Machine-learning estimates for materials that may not exist.

Calculations on Na3HoTa3Nb18Sb5 in R3m with ML-optB86b-vdW yield a DOS(EF) of 0.88 per eV per atom.
With ML-HSE06, we obtain for Bi₆CaMo₄O₁₈ in Fmm2 a predicted lowest direct bandgap of 1.32 eV.
With ML-r2SCAN, we obtain for HfRh in Pm-3m a transverse contraction ratio of 0.440.
Calculations on Y₂Cu₆ZnB in R3m with ML-r2SCAN yield a visible light transmittance of a 10 nm film of 34.5 %.
With ML-r2SCAN+rVV10 and r2SCAN, we obtain for SrLa2Te4 in Pnma a Froehlich coupling parameter of the electron polaron of 1.46.
Calculations on Dy₂B₄O₉ in Pc with ML-DD-r2SCANH with spin-orbit coupling (remark: 4f levels left out) yield an excess of the smallest direct bandgap over the fundamental bandgap at the DD-r2SCANH level of 0.090 eV.
Calculations on CaAgSb₃Pd₉ in P-4m2 with ML-r2SCAN yield a product of resistivity and electron mean free path along the least favourable axis of 24.6 ×10⁻¹⁶ Ω m².
With ML-r2SCAN+rVV10 and r2SCAN, we obtain for ZnCdSiGeAs4 in R-3 a polaronic hole mass of 0.273 m0.
With ML-r2SCAN+rVV10 shifted to the HSE06 gap, we obtain for Be2BrCl2F in P2 a direct absorption onset at α = 10 μm⁻¹ of 8.08 eV.
Calculations on Mg₂CoCu₂Si₂O₈ in Cm with ML-r2SCAN+U and HSE06 yield a maximum e33 over all directions of 0.50 C m⁻².
With ML-r2SCAN+rVV10, we obtain for Li₅MoSbSe₈ in I-4m2 an energy of cohesion of 3.36 eV/atom.
Calculations on Ba₂ScWO₆ in R-3 with ML-r2SCAN+U yield an elastic constant C33 of 256 GPa.